Properties predicted by machine learning for real and hypothetical materials (not first-principles results):

## Ac1 Ag9 Ba3 Mg3 (P-43m)
ML-r2SCAN results
enthalpy of formation: -0.18 eV/atom